Surrogate-model predictions

estimated r2SCAN+rVV10 run on D022 NbGa3(112)/cubic zirconium carbide (100) finished: work of separation (WoS) = 2.21 J m⁻²
estimated r2SCAN+rVV10 run on Pm-3m FeRh(100) on Pbcm TlF(001) (remark: this method failed a lab check: work of separation) finished: work of separation (WoS) = 1.32 J m⁻²
estimated r2SCAN+rVV10 run on cubic iron(110)/monoclinic niobium ditelluride (20-1) finished: work of separation (WoS) = 1.75 J m⁻²
estimated r2SCAN+rVV10 run on tetragonal Pt3Ge(101)/hexagonal titanium monoselenide (10-10) finished: work of separation (WoS) = 2 J m⁻²
estimated r2SCAN+rVV10 run on F-43m BeSe(111)A on R-3m BaTiF6(11-20) finished: work of separation (WoS) = 0.59 J m⁻²
estimated r2SCAN+rVV10 run on hexagonal terbium(10-11)/hexagonal thulium(0001) finished: work of separation (WoS) = 2.22 J m⁻²
estimated r2SCAN+rVV10 run on P4/mmm CuAu(101) on Pm-3m BaNbO3(100) finished: work of separation (WoS) = 1.65 J m⁻²
estimated r2SCAN+rVV10 run on rhombohedral Bi3Se4(0001)/cubic cesium hexachloroplumbate(IV) (111) (remark: this method failed a lab check: work of separation) finished: work of separation (WoS) = 0.26 J m⁻²
estimated r2SCAN+rVV10 run on rhombohedral RbHoO2(10-14)/monoclinic indium niobate (110) finished: work of separation (WoS) = 1.3 J m⁻²
estimated r2SCAN+rVV10 run on trigonal Co2AlSi2(01-11)/fluorite thorium dioxide (110) (remark: this method failed a lab check: work of separation) finished: work of separation (WoS) = 1.2 J m⁻²
estimated r2SCAN+rVV10 run on hexagonal YCu5(10-10)/hexagonal ruthenium(10-10) finished: work of separation (WoS) = 3.79 J m⁻²
estimated r2SCAN+rVV10 run on rhombohedral KPrS2(0001)/orthorhombic BaCu2Se2(100) finished: work of separation (WoS) = 0.69 J m⁻²
estimated r2SCAN+rVV10 run on P-3m1 PtTe2(0001) on Pnma YF3(101) (remark: this method failed a lab check: work of separation) finished: work of separation (WoS) = 0.29 J m⁻²
estimated r2SCAN+rVV10 run on wurtz-stannite Cu2CdSiS4(010)/anti-Ruddlesden-Popper Ca4P2O(110) finished: work of separation (WoS) = 0.57 J m⁻²
estimated r2SCAN+rVV10 run on pyrochlore bismuth iridate (111)/tetragonal Hf3Te2(001) finished: work of separation (WoS) = 0.55 J m⁻²
estimated r2SCAN+rVV10 run on hexagonal vanadium aluminum carbide (0001)/trigonal lithium hexafluorozirconate (10-11) (remark: this method failed a lab check: work of separation) finished: work of separation (WoS) = 0.54 J m⁻²